Neural-network predictions for known or invented materials (not first-principles results).

| Formula | Theory | Remark | Electron barrier from the first layer into the second [eV] |
|---|---|---|---|
| PbZr0.25Ge0.75O3/PbTi0.25Ge0.75O3 on CaHfO3(001) | an ML model of a dielectric-dependent hybrid with spin–orbit coupling | this method failed a lab check | -0.4 |
| interface of β-In0.25Ga1.75O3 with β-In0.5Ga1.5O3, (−201) orientation, at the in-plane lattice constant of β-Ga2O3 | an ML model of a dielectric-dependent hybrid with spin–orbit coupling | this method failed a lab check | -0.1 |
| interface of SrHfO3 with Ba0.5Ca0.5SnO3, (001) orientation, at the in-plane lattice constant of SrZr0.5Hf0.5O3 | an ML model of a dielectric-dependent hybrid with spin–orbit coupling | this method failed a lab check | -2.9 |
| interface of β-In0.25Ga1.75O3 with β-Al0.75In0.5Ga0.75O3, (010) orientation, at the in-plane lattice constant of β-Al0.5Ga1.5O3 | an ML model of a dielectric-dependent hybrid with spin–orbit coupling | this method failed a lab check | 0.2 |
| β-Al0.75Ga1.25O3/β-Al1.25In0.25Ga0.5O3 on β-Al0.5In0.5GaO3(001) | an ML model of a dielectric-dependent hybrid with spin–orbit coupling | this method failed a lab check | 0.1 |
| interface of LaAlO3 with NaNbO3, (001) orientation, at the in-plane lattice constant of BiAl0.75Ga0.25O3 | an ML model of a dielectric-dependent hybrid with spin–orbit coupling | this method failed a lab check | -2.2 |
| interface of Sr0.5Ca0.5SnO3 with PbSnO3, (001) orientation, at the in-plane lattice constant of NdScO3 | an ML model of a dielectric-dependent hybrid with spin–orbit coupling | this method failed a lab check | -0.2 |
| LaAl0.75Sc0.25O3/LaAlO3 on PrScO3(001) | an ML model of a dielectric-dependent hybrid with spin–orbit coupling | this method failed a lab check | -0.5 |
| SrSnO3/Sr0.5Ca0.5HfO3 on CaSnO3(001) | an ML model of a dielectric-dependent hybrid with spin–orbit coupling | this method failed a lab check | 2.2 |
| interface of Y0.5Bi0.5ScO3 with KTaO3, (001) orientation, at the in-plane lattice constant of PbSnO3 | an ML model of a dielectric-dependent hybrid with spin–orbit coupling | this method failed a lab check | -1.1 |
| interface of β-Al0.5In0.25Ga1.25O3 with β-Al1.25Ga0.75O3, (001) orientation, at the in-plane lattice constant of β-Ga2O3 | an ML model of a dielectric-dependent hybrid with spin–orbit coupling | this method failed a lab check | 0.9 |
| interface of NaTa0.25Sb0.75O3 with NaSbO3, (001) orientation, at the in-plane lattice constant of AgNbO3 | an ML model of a dielectric-dependent hybrid with spin–orbit coupling | this method failed a lab check | -1.1 |
| interface of PbTiO3 with NaNbO3, (001) orientation, at the in-plane lattice constant of NdScO3 | an ML model of a dielectric-dependent hybrid with spin–orbit coupling | this method failed a lab check | -0.2 |
| β-Al1.25In0.25Ga0.5O3/β-Al0.75In0.5Ga0.75O3 on β-Al0.75Ga1.25O3(001) | an ML model of a dielectric-dependent hybrid with spin–orbit coupling | this method failed a lab check | -0.7 |
| CaZrO3/Ba0.5Pb0.5TiO3 on SrGeO3(001) | an ML model of a dielectric-dependent hybrid with spin–orbit coupling | this method failed a lab check | -2.3 |
| interface of KTa0.5Nb0.5O3 with K0.5Na0.5NbO3, (001) orientation, at the in-plane lattice constant of PbZrO3 | an ML model of a dielectric-dependent hybrid with spin–orbit coupling | this method failed a lab check | -0.3 |
| interface of LaAlO3 with KTaO3, (001) orientation, at the in-plane lattice constant of La0.5Bi0.5AlO3 | an ML model of a dielectric-dependent hybrid with spin–orbit coupling | this method failed a lab check | -1.9 |
| β-Al1.5In0.25Ga0.25O3/β-Al1.25In0.5Ga0.25O3 on β-Al0.75Ga1.25O3(010) | an ML model of a dielectric-dependent hybrid with spin–orbit coupling | this method failed a lab check | -0.6 |
| interface of Ca0.5Pb0.5ZrO3 with SrZr0.75Hf0.25O3, (001) orientation, at the in-plane lattice constant of KTaO3 | an ML model of a dielectric-dependent hybrid with spin–orbit coupling | this method failed a lab check | 0.1 |
| interface of PbZr0.25Ti0.75O3 with Na0.5Ag0.5TaO3, (001) orientation, at the in-plane lattice constant of SrGeO3 | an ML model of a dielectric-dependent hybrid with spin–orbit coupling | this method failed a lab check | 0.4 |
| interface of β-In0.5Ga1.5O3 with β-Al1.5Ga0.5O3, (010) orientation, at the in-plane lattice constant of β-In0.25Ga1.75O3 | an ML model of a dielectric-dependent hybrid with spin–orbit coupling | this method failed a lab check | 1.8 |
| interface of K0.5Ag0.5TaO3 with BiAl0.75Ga0.25O3, (001) orientation, at the in-plane lattice constant of K0.5Ag0.5TaO3 | an ML model of a dielectric-dependent hybrid with spin–orbit coupling | this method failed a lab check | -0.2 |
| interface of β-Al0.5In0.5GaO3 with β-Al1.25Ga0.75O3, (010) orientation, at the in-plane lattice constant of β-Al1.25Ga0.75O3 | an ML model of a dielectric-dependent hybrid with spin–orbit coupling | this method failed a lab check | 1.6 |
| interface of β-AlGaO3 with β-AlIn0.25Ga0.75O3, (001) orientation, at the in-plane lattice constant of β-In0.25Ga1.75O3 | an ML model of a dielectric-dependent hybrid with spin–orbit coupling | this method failed a lab check | -0.3 |
| interface of SrSn0.25Ti0.75O3 with KNbO3, (001) orientation, at the in-plane lattice constant of Sr0.5Pb0.5HfO3 | an ML model of a dielectric-dependent hybrid with spin–orbit coupling | this method failed a lab check | -0.7 |
| β-Al1.5Ga0.5O3/β-AlGaO3 on β-Al0.25Ga1.75O3(010) | an ML model of a dielectric-dependent hybrid with spin–orbit coupling | this method failed a lab check | -0.4 |
| interface of LaAl0.5Y0.5O3 with CaSnO3, (001) orientation, at the in-plane lattice constant of Ba0.5Sr0.5Hf0.25Sn0.75O3 | an ML model of a dielectric-dependent hybrid with spin–orbit coupling | this method failed a lab check | -2.9 |
| β-Al0.25Ga1.75O3/β-Al0.75In0.5Ga0.75O3 on β-Al0.75In0.25GaO3(010) | an ML model of a dielectric-dependent hybrid with spin–orbit coupling | this method failed a lab check | -0.3 |
| β-Al0.5In0.5GaO3/β-Al0.5Ga1.5O3 on β-AlGaO3(001) | an ML model of a dielectric-dependent hybrid with spin–orbit coupling | this method failed a lab check | 0.6 |
| interface of β-Al0.25In0.5Ga1.25O3 with β-AlIn0.25Ga0.75O3, (−201) orientation, at the in-plane lattice constant of β-Ga2O3 | an ML model of a dielectric-dependent hybrid with spin–orbit coupling | this method failed a lab check | 0.7 |
| interface of β-Al0.5In0.25Ga1.25O3 with β-AlIn0.25Ga0.75O3, (001) orientation, at the in-plane lattice constant of β-In0.5Ga1.5O3 | an ML model of a dielectric-dependent hybrid with spin–orbit coupling | this method failed a lab check | 0.3 |
| interface of β-Bi2O3 with β-Al1.5Ga0.5O3, (−201) orientation, at the in-plane lattice constant of β-Al0.75Ga1.25O3 | an ML model of a dielectric-dependent hybrid with spin–orbit coupling | this method failed a lab check | 2.1 |